Estimates, from a fitted model

# ML-estimated formation enthalpy [eV per atom]; ML-estimated bulk modulus [gigapascals]
Ru4Ir5La3: -0.42 180
Ag0.93Ge0.07: 0.02 100
SnCl4: -1.07 8.1
CdTi5: -0.02 103
SiVNi2: -0.45 194
GaZrB2: -0.70 172
Tl5Se3: -0.32 23.1
PdLi2Br6: -0.98 18.0
BaAs2S6: -0.65 24.3
H2Se: -0.06 7.9
RhSnCa2F9: -3.09 64
Bi2TeI2O11: -0.89 59
Mg3Zr: -0.06 52
CuCrK2BO5: -2.08 69
AlC8VO8: -1.10 41.2
PrOF: -4.16 122